Estimates from a network trained on simulations for materials that may not exist:

[ML-r²SCAN with hybrid band edges] InGaAs2/a-Ca0.8Ti0.2O1.2 interface (remark: a learned potential made the glass; this method failed a lab check): electron barrier = 2.56 eV
[ML-r²SCAN+rVV10 with HSE06 band edges] P63/mmc Ti3Al(10-10) on P63/mmc BN(0001) (remark: this method failed a lab check): electron barrier = 1.96 eV
[ML-r²SCAN+rVV10] Cs2HfBr6 (cesium hexabromohafnate) (Fm-3m): electron effective mass = 1.95 m_e
[ML-r²SCAN+rVV10] rock salt-structured HfN(110) with a NiAl(110) overlayer (remark: this method failed a lab check): work of separation = 3.10 J/m²
[ML-HSE06] barium hafnium molybdenum oxide (Ba3Hf2MoO9) (C2/m): electronic permittivity = 4.67
[ML-r²SCAN+rVV10] molybdenum disilicide-structured WSi2(001) with a Ce(111) overlayer (remark: this method failed a lab check): work of separation = 3.58 J/m²
[ML-r²SCAN+rVV10] amorphous Ge16Se56Te28 (remark: a learned potential made the glass): Young's modulus = 15.4 GPa
[ML-r2SCAN] intermetallic Sr2Cu2Ag15 (R-3m): formation energy = -0.06 eV/atom
[ML-r²SCAN+U+rVV10] LiMn5HF12 (P1): electron effective mass = 4.0 m_e
[ML-r2SCAN] hafnium lead nitride (Hf2PbN) (P63/mmc), (10-12) face: work function = 3.71 eV
[ML-HSE06] Ga7BN8 (Cm), Ag-on-Ga substitution (Ag_{Ga}) (remark: further charges may be stable): transition level above valence band (0/-1) = 1.37 eV
[ML-r²SCAN+rVV10 with HSE06 band edges] zinc beryllium sulfide (Zn4BeS5) (I-4), S-site vacancy (V_{S}), growth conditions most conducive to defect formation (remark: further charges may be stable): formation energy with Fermi level in mid gap = 2.15 eV
[ML-r²SCAN with HSE06 band edges] YAu on AlGaN2(10-10) (remark: this method failed a lab check): electron barrier = 1.77 eV
[an ML model of a learned potential] glassy Si20.4Sc12.8Ta4.5O44.2N18.1: density = 3.78 g/cm³
[ML-r2SCAN] CaBe4O5 (Cmm2): formation energy = -2.95 eV/atom
[ML-r2SCAN] ScCo2Si2 (I4/mmm), neutral Sc vacancy, Sc-rich: formation energy = 4.41 eV